A fitted model's guesses for possibly hypothetical materials

[ML-r²SCAN] Ba [P63/mmc, No. 194], isolated Si impurity: dissolution energy from the elemental solute = -0.3 eV
[ML-r²SCAN] Sr [R-3, No. 148], (10-11) facet: electron work function = 2.6 eV
[ML-r²SCAN] intermetallic V4Co3Al [R3m, No. 160]: estimated energy gap = 0.0 eV
[ML-r²SCAN] Y4B3SbCS2 [P63/mmc, No. 194], (0001) facet: hydrogen adsorption energy calculated with the r²SCAN functional = -0.9 eV